Estimates for ideal, clean interfaces

formula; functional; W_sep [J m-2]
cubic Ge(111) deposited on tetragonal Bi2O2Se(112); ML-estimated r2SCAN+rVV10; 0.97